Estimates, from a fitted model

Columns: ML-estimated energy gap [eV]; ML-estimated total thermal conductivity [W/(m K)]; ML-estimated formation enthalpy per atom [eV per atom]
CrAgSe1.7S0.3 is 0.56, 0.41, -0.54
tetragonal PtNd2CaO5 [P4/mbm] is 2.86, 2.2, -2.9
ScGaTe3 is 0.68, 1.4, -0.9
BiH12C6Te2Br3 is 1.86, 1.7, -0.05
Hg3P3S5I5 is 2.19, 0.68, -0.29
Li0.06In2Cu0.94S3.5 is 1.47, 2.3, -0.68
hexagonal NaGe0.75Sn0.25Sb [P6_3mc] is 0.49, 1.4, -0.26
NaVSO6 is 2.51, 2.7, -2.0
Ag8Se6Si is 1.09, 0.25, -0.23
Cd0.2Ga0.48In1.92Ag0.4Te4 is 0.83, 0.9, -0.39
Na4MgSi2Te6 is 2.11, 0.62, -0.79
Al2BrS is 2.18, 4.5, -1.0
K2Sb8S3 is 1.29, 1.0, -0.38
ordered Ca1.5Sr0.5NiP3In is 0.83, 6.0, -0.9
Sr2InAsS6 is 2.35, 0.79, -1.2
Rb1.56Ni1.9Ti6.1O16 is 2.37, 2.0, -2.9